{"formula": "I2Y6SbSe7", "sg": "Fm-3m", "case": "(100) surface", "xc": "ML-r2SCAN", "surface energy [J/m2]": 0.32}